Rough figures, taken from calculations and perturbed at random

4H-silicon carbide, defect pair of a silicon vacancy and a vanadium-for-silicon substitution by approximate hybrid DFT (HSE06) (remark: vanadium_Si–v_Si can rearrange into a lower defect) -> transition level above valence band (-1/-2) 2.55 eV
monoclinic hafnia (P2₁/c), tin–fluorine complex (Sn_Hf–F_O) by approximate hybrid DFT (HSE06) -> binding energy (positive if they attract) (between neutral defects) 0.98 eV